* Pm-3m KMgF3(100) on R-3m MgAl2Se4(0001): ML-r2SCAN+rVV10 (remark: this method failed a lab check) work of separation (WoS) 0.29 J/m2
* TiMgN2 (No. 62): ML-r2SCAN meta-GGA effective mass of holes 0.51 m_e
* In2MnTe3Se (No. 25): ML-r2SCAN+rVV10 effective mass of holes 0.76 m_e
* Ag8ScMg3Sb4 (No. 10): ML-r2SCAN meta-GGA shear modulus μ 19.7 GPa